# Machine-learning estimates for materials that may not exist

Crystal	Space group	System	Theory	Remark	Result
crystalline MoScN₂–a-HfSiO₄ interface	-	-	ML-DFT (r2SCAN)	a learned potential made the glass; this method failed a lab check	effective gate work function φ_m,eff 3.90 eV
tetragonal cobalt distannide	No. 123	(115) face	ML-DFT (r2SCAN)	-	γ_surf 0.81 J m-2
La–Mg–Si–O glass (24.7 at.% La, 9.3 at.% Mg, 6.5 at.% Si and 59.4 at.% O)	-	-	an ML model of a learned potential	-	density ρ 5.22 g/cm³
interface of KTaO₃ with YSc₀.₅Lu₀.₅O₃ on SrTiO₃(001)	-	-	an ML model of a dielectric-dependent hybrid with spin–orbit coupling	this method failed a lab check	VBO (KTaO₃ relative to YSc₀.₅Lu₀.₅O₃) -0.47 eV
orthorhombic Cs₂AgVSe₄ (cesium silver vanadium selenide)	No. 70	(011) face	ML-DFT (r2SCAN)	-	ionisation energy 4.09 eV
Cr(110) on top of LiF(110) (rock salt structure)	-	-	ML-r2SCAN+rVV10	this method failed a lab check	ideal work of separation 0.75 J m-2
tetragonal InYTe₂O₇	No. 111	-	ML-DFT (r2SCAN)	-	m_h* 2.58 m₀
rhombohedral CdHgSe₂ (cadmium mercury selenide)	No. 160	neutral missing selenium atom, selenium-rich environment	ML-r2SCAN+rVV10	-	defect formation enthalpy ΔH_f 1.61 eV
TiSi₂(010) [Fddd]/rhombohedral Ga₂O₃(0001) interface	-	-	ML-r2SCAN+rVV10 with HSE06 band edges	this method failed a lab check	E_c − E_F at the interface 0.72 eV
Pb(111) on top of LaAlO₃(112̄0) (rhombohedral perovskite structure)	-	-	ML-r2SCAN+rVV10 with HSE06 band edges	-	E_c − E_F at the interface 1.41 eV
AuTl on amorphous Al2O3	-	-	ML-DFT (r2SCAN)	a learned potential made the glass; this method failed a lab check	effective gate work function φ_m,eff 3.95 eV
AgNiCoO4	P21	-	ML-hybrid DFT (HSE06)	-	predicted E_gap 1.86 eV
monoclinic C₁₀H₁₂N₂O₄Zn	No. 13	-	ML-r2SCAN+rVV10	-	formation energy per atom -0.40 eV per atom
amorphous Si76La16Mg8 oxynitride with 40% N	-	-	ML-hybrid DFT (HSE06)	a learned potential made the glass	predicted E_gap (incl. tail states) 4.35 eV
loellingite iron diarsenide	-	carbon substitutional on arsenic	ML-r2SCAN with HSE06 band edges	further charges may be stable	acceptor level (0/-) above E_v 0.90 eV
tetragonal MgSb₂S₄	No. 87	temperature: 300	ML-r2SCAN+rVV10	-	isotopically pure average lattice thermal conductivity at 300 K (r2SCAN, BTE) 2.46 W/m-K
tetragonal Ge₃As₄	No. 121	(110) face	ML-DFT (r2SCAN)	-	γ_surf 0.60 J m-2
cubic PbS(100)/tetragonal GeO₂(100) heterojunction	-	-	ML-r2SCAN+rVV10 with HSE06 band edges	-	VBO (PbS relative to GeO₂) 4.14 eV
hexagonal aluminum nitride	No. 186	lithium substitutional on aluminum	ML-r2SCAN with HSE06 band edges	further charges may be stable	acceptor level (0/-) above E_v 1.23 eV
Tl2TaF7	C2/c	-	ML-r2SCANh	without LO-TO splitting	top zone-centre optical mode 676 cm⁻¹
orthorhombic intermetallic Hf₅W₄	No. 40	(110) face	ML-r2SCAN+rVV10	-	WF 4.15 eV
orthorhombic Sr₄MnRuO₈ (strontium manganese ruthenium oxide)	No. 65	-	ML-DFT (r2SCAN)	-	isotopically pure average lattice thermal conductivity at 300 K (r2SCAN, BTE) 3.9 W/m-K
Mg3Hg4Te3	P-43n	-	ML-r2SCAN and r2SCAN+rVV10	-	optical dielectric constant 13.0
LaAs3O9	P21/m	-	ML-DFT (r2SCAN)	-	ion-clamped dielectric constant (r²SCAN) 3.22
cubic RuLi₇O₁₂ (ruthenium lithium oxide)	No. 204	-	ML-PBEsol+U, on the structure from r2SCAN+U	-	optical dielectric constant 7.27
interface of β-Al₀.₅Ga₁.₅O₃ with β-Al₀.₇₅In₀.₂₅GaO₃ on β-Al₀.₂₅Ga₁.₇₅O₃(2̄01)	-	-	an ML model of a dielectric-dependent hybrid with spin–orbit coupling	this method failed a lab check	VBO (β-Al₀.₅Ga₁.₅O₃ relative to β-Al₀.₇₅In₀.₂₅GaO₃) -0.09 eV
orthorhombic CaB₂O₄(001) on top of trigonal Sb₂Te(0001)	-	-	ML-r2SCAN+rVV10	this method failed a lab check	ideal work of separation 0.30 J m-2
Cs3InSnBr8	C2/c	at 300 K	ML-r2SCAN+rVV10	-	κ_lat without phonon-isotope scattering 0.257 W/m-K
orthorhombic Cs₂Mg₃S₄ (cesium magnesium sulfide)	No. 72	-	ML-DFT (r2SCAN)	-	m_h* 2.52 m₀
face-centered cubic Au(111)/rhombohedral FeBO₃(0001) interface	-	-	ML-r2SCAN+rVV10 with HSE06 band edges	this method failed a lab check	E_c − E_F at the interface 0.95 eV
FeCoB glass (atomic ratio Fe:Co:B = 72:9:19)	-	-	ML-DFT (r2SCAN)	a learned potential made the glass	density ρ 7.47 g/cm³
Sn3AsS8	R-3m	-	ML-r2SCAN+rVV10	-	unscreened plasma frequency 1.84 eV